# Values estimated by a neural network for possibly hypothetical materials (not simulated directly)

When rhombohedral CaAlBiTe (R3m, rhombohedral) is calculated with ML-HSE06, the estimated bandgap energy is 1.0 eV.
We ran ML-HSE06 on orthorhombic Y$_{2}$Ag$_{3}$RhPbSe$_{7}$ (Cmc2$_{1}$, orthorhombic) and found that its estimated bandgap energy is 0.8 eV.
When CsBa3Zn7Al9N16 (P1) is calculated with ML-HSE06, the estimated bandgap energy is 3.1 eV.
When monoclinic Be$_{2}$Ti$_{3}$O$_{8}$ (C2/m, monoclinic) is calculated with ML-G0W0 with spin-orbit coupling, the estimated bandgap energy is 4.1 eV.
We ran ML-HSE06+D3 on orthorhombic Ga$_{3}$SnBS$_{7}$ (P222$_{1}$, orthorhombic) and found that its estimated bandgap energy is 3.0 eV.
When rhombohedral ZnZrAs$_{2}$ (R$\bar{3}$m, rhombohedral) is calculated with ML-HSE06, the estimated bandgap energy is 0.0 eV.
When Zn3HfTi2N6 (P3m1) is calculated with ML-HSE06, the estimated bandgap energy is 2.3 eV.
We ran ML-HSE06 on rhombohedral Ca$_{2}$Sc$_{2}$O$_{5}$ (R3m, rhombohedral) and found that its estimated bandgap energy is 4.9 eV.
We ran ML-HSE06 on triclinic Na$_{2}$Cu$_{5}$Sn$_{4}$O$_{14}$ (P$\bar{1}$, triclinic) and found that its estimated bandgap energy is 3.2 eV.
We ran ML-HSE06 on Y5Bi4Ir3S7 (P63/mmc) and found that its estimated bandgap energy is 0.0 eV.
When Hf3Co6SiGe2N3 (P4/mmm) is calculated with ML-HSE06, the estimated bandgap energy is 0.0 eV.
When orthorhombic Ba$_{7}$Mg$_{8}$ZrP$_{7}$F$_{13}$ (Amm2, orthorhombic) is calculated with ML-HSE06, the estimated bandgap energy is 2.0 eV.
We ran ML-HSE06 on triclinic CsNa$_{3}$Te$_{4}$Mo$_{2}$O$_{20}$ (P$\bar{1}$, triclinic) and found that its estimated bandgap energy is 3.7 eV.
When triclinic Mg$_{8}$H$_{12}$ClO$_{12}$F$_{3}$ (P$\bar{1}$, triclinic) is calculated with ML-HSE06, the estimated bandgap energy is 6.4 eV.
When monoclinic KTa$_{3}$O$_{8}$ (C2/c, monoclinic) is calculated with ML-DD-r²SCANH with spin-orbit coupling, the estimated bandgap energy is 5.8 eV.
We ran ML-DD-RSH-CAM with spin-orbit coupling on orthorhombic SrAlSiN$_{3}$ (Pmn2$_{1}$, orthorhombic) and found that its estimated bandgap energy is 5.0 eV.
When rhombohedral Y$_{3}$GaS$_{6}$ (R3, rhombohedral) is calculated with ML-HSE06, the estimated bandgap energy is 2.5 eV.
When monoclinic KSrBaYTe$_{4}$ (P2/m, monoclinic) is calculated with ML-HSE06, the estimated bandgap energy is 2.0 eV.
We ran ML-HSE06 on triclinic HgMg$_{2}$SiS$_{5}$ (P1, triclinic) and found that its estimated bandgap energy is 3.1 eV.
We ran ML-HSE06 on monoclinic ZrAsSi$_{2}$Se$_{6}$ (Pc, monoclinic) and found that its estimated bandgap energy is 1.4 eV.
When rhombohedral FrPd$_{4}$O$_{8}$ (R$\bar{3}$m, rhombohedral) is calculated with ML-HSE06, the estimated bandgap energy is 0.1 eV.
We ran ML-HSE06 on Sc2Cu2GeSi (P4mm) and found that its estimated bandgap energy is 0.0 eV.
We ran ML-HSE06 on rhombohedral Ta$_{5}$Tl$_{2}$As$_{3}$O$_{19}$ (R$\bar{3}$, rhombohedral) and found that its estimated bandgap energy is 4.3 eV.
We ran ML-HSE06 on orthorhombic WIrB$_{4}$ (Pmma, orthorhombic) and found that its estimated bandgap energy is 0.0 eV.